Estimates for ideal, clean interfaces

estimated r²SCAN+rVV10 predicts that body-centered cubic W (100)/TaON (100) (remark: this method failed a lab check: work of separation) has an ideal work of separation of 2.9 J/m².

estimated r²SCAN+rVV10 predicts that Cu2SiS3 (010)/KCl (110) has an ideal work of separation of 0.4 J/m².